Q: What does ML-r2SCAN+rVV10 give for Ba2ZrO4(001) [I4/mmm] covered by Mg(10-10) [P6_3/mmc], lattice match 2 (remark: this method failed a lab check)?
A: The work of separation is 0.73 J/m².

Q: What does ML-r2SCAN+rVV10 give for Bi2GeO5(100) [Cmc2_1] covered by PbTiO3(110) [Pm-3m] (remark: this method failed a lab check)?
A: The work of separation is 1.81 J/m².

Q: What does ML-r2SCAN+rVV10 give for P63/mmc BN(0001) on F-43m AlSb(100) (remark: this method failed a lab check)?
A: The work of separation is 0.27 J/m².

Task: estimate the ML-r2SCAN+rVV10 result for ZnO(0001)A [P6_3mc] covered by Na(110) [Im-3m], lattice match 2 (remark: this method failed a lab check).
Answer: work of separation 1.46 J/m²